GaBiO4 in Cmmm, orthorhombic, neutral oxygen vacancy defect (VO), oxygen-rich environment | ML-r2SCAN | formation energy E_f 1.26 eV
Mg2BiS in R-3m, rhombohedral | ML-r2SCAN+rVV10 | formation energy from the elements -0.90 eV atom⁻¹